| compound | space group | method | result |
|---|---|---|---|
| PtNi(CN)4 | Cmcm | ML-DFT-HSE06 | high-frequency polarizability α$_{∞}$ 17.1 Å³ per formula unit |
| intermetallic Mn$_{5}$Ni | Cmmm, No. 65 | ML-DFT-r2SCAN | modulus of elasticity 146 GPa |